Rough figures, taken from calculations and perturbed at random

According to approximate HSE06, the nearest-neighbour pair of the C_N substitutional defect and the H interstitial in wurtzite AlN has a ε(+1/0) above the valence band maximum of 0.78 eV.
According to approximate HSE06, substitutional Si on the Hf site with Sr substituting for Hf as its nearest neighbour in monoclinic HfO2 [P21/c] (remark: the host may rearrange around Si_Hf–Sr_Hf(+1); a lower state of Si_Hf–Sr_Hf(+1) may be missing; the host may rearrange around Si_Hf–Sr_Hf(0)) has a ε(+1/0) − E_V of 0.3 eV.
According to approximate HSE06, the nearest-neighbour pair of the B_Si substitutional defect and the Al_Si substitutional defect in 3C-SiC has a pair binding energy (Al_Si(-1) + B_Si(0) → Al_Si–B_Si(-1)) of 0.08 eV.